Output of a DFT surrogate for materials that may not exist (not calculations).

single-layer ZrNCl supported on ZrTe₂
functional: ML-r2SCAN+rVV10
unrelaxed work of separation W_sep: 0.2 J/m2